A fitted model's guesses

Within ML-DFT (r2SCAN), HfW<sub>3</sub>C<sub>2</sub> (space group No. 164) is found to have a free-carrier plasma frequency of 3.4 eV.
Pt<sub>2</sub>Mg<sub>2</sub>Te<sub>5</sub> (space group No. 115) was studied in ML-r²SCAN+rVV10, where its estimated bandgap equals 0.0 eV.
Within ML-hybrid DFT (HSE06), amorphous Ga<sub>13</sub>Se<sub>87</sub> (remark: a learned potential made the glass) is found to have an estimated E<sub>g</sub> excluding tail states of 1.9 eV.
Within ML-hybrid DFT (HSE06), YPN (space group No. 6) is found to have an estimated bandgap of 0.6 eV.
Ni<sub>4</sub>Hg<sub>4</sub>CdTe (space group No. 115) was studied in ML-r²SCAN+rVV10, where its shear modulus equals 22 GPa.
amorphous As<sub>29</sub>Mg<sub>14</sub>Sb<sub>5</sub>Te<sub>26</sub>Se<sub>26</sub> was studied in ML-r²SCAN+D3 (remark: a learned potential made the glass), where its ΔE<sub>form</sub> equals -0.2 eV per atom.
Within ML-r²SCAN+U, FeVO3 (space group P21/m) (remark: without LO-TO splitting) is found to have a top zone-centre optical mode of 735 cm-1.
Within ML-r²SCAN+rVV10 with HSE06 band edges, an orthorhombic Si2CN4(100)/cubic Rb2PtCl6(111) stack is found to have a VBO (Si<sub>2</sub>CN<sub>4</sub> relative to Rb<sub>2</sub>PtCl<sub>6</sub>) of 0.9 eV.